Estimates for ideal, clean interfaces

Pnnm Pd2B(010) on P63/mmc Ru2B3(10-10)
functional: ML-estimated r2SCAN+rVV10
work of interfacial separation: 3.33 J/m2